Compound  Space group  System  Functional  Workfunction [eV]
NiPdTa₂  Fm3̄m  (111)-oriented surface  ML-DFT (r2SCAN)  4.31
LiBi₃Au₂  Ibca  (111)-oriented surface  ML-r²SCAN+rVV10  4.05